According to ML-r2SCAN, BaB5O7Cl3 [No. 36] (at 300 K) has a frequency below which heat is carried (90%) of 589 cm-1.